Approximate values: calculated results with some random noise added.

In approximate r²SCAN (Ansatz, on VASP's structure), the E_seg (bulk → site) associated with substitutional Ga on Si site 1 (1 Ge and 3 Si neighbours) in plane 3 of the a-Ti0.50(Si,Ge)0.50/Si0.5Ge0.5 contact (wide sample 3) is -0.34 eV.
Note that the approximate r²SCAN migration barrier within the (0 0 1) plane for Ti migration by the interstitial mechanism in AlN (P63mc, wurtzite, charge +2, unpaired electrons: 2) (remark: r2SCAN's barrier changed by +0.32 eV from the smaller supercell to the larger, so it may not be converged in the cell's size; The lowest form's or the saddle's largest moves, in the smaller cell and then in HSE06, add up to over 0.8 Å, so HSE06's value is less sure) is about 2.5 eV.
Our approximate r²SCAN estimate of the E(interstitial at interface) − E(main interface site) for Cl_i at the Al0.25Ga0.75N/GaN(0001) heterointerface (areal density 2.85 × 10¹⁴ cm⁻²) (remark: a nearly equal site gives another shift) is about 0.04 eV.
At the approximate HSE level, the complex binding energy (neutral pair from neutral constituents, energy released on pairing) for a substitutional F impurity at the O site complexed with a substitutional Hf impurity at the In site (FO–HfIn) in IGZO (No. 10, ordered alloy) is 0.2 eV.
The approximate r²SCAN+rVV10 with HSE06 band edges p-type SBH for Fd-3m LuRh2(110) on Pnnm FeP2(010) (remark: this method failed a lab check: a barrier's change between two metals on one substrate) is 1.1 eV.
Question: For Y in Ir at 450 K, what is the lowest site segregation energy ΔE_seg in approximate r²SCAN? Answer: -2.0 eV.
Estimated metastable trap level E_t − E_v (−3/−2) for F on O's site next to a vacancy of Hf in HfSiO4 (I41/amd) (approximate HSE): about 1.33 eV.
Going by approximate HSE, the migration barrier within the (0 0 1) plane for Mg_{i} migration in ordered In0.5Ga0.5As (No. 115, ordered zinc-blende, 2+ charge state) should be 0.99 eV.
In approximate r²SCAN+rVV10 with HSE06 band edges, the barrier height for electrons going from the substrate to the film associated with monoclinic Nb2O5(100)/tetragonal CuInSe2(101) is 0.2 eV.
Here the complex binding energy (E_F at the CBM, energy released on pairing) for a substitutional F impurity at the O site complexed with a vacant O site (FO–VO) in rutile germanium dioxide is given by approximate HSE as 0.72 eV.
In the approximate r²SCAN (VASP, relaxed) description of an amorphous Ti0.50Si0.50 contact on Si (sample 14) with P in place of the Si atom at site 4 in the film (adjacent to 5 Ti and 3 Si), the change in electron barrier height (ΔΦ_B,n) is 0.02 eV.
[approximate HSE] The metastable trap level E_t − E_v (+1/+2) for a substitutional N impurity at the O site complexed with a substitutional Si impurity at the Al site (NO–SiAl) in rhombohedral lanthanum aluminate is about 1.49 eV.
[approximate HSE06 + spin-orbit coupling] The barrier height for electrons going from the first layer to the second layer for the InP/Al0.5In0.5As heterojunction on a (001) InP substrate is about 0.36 eV.
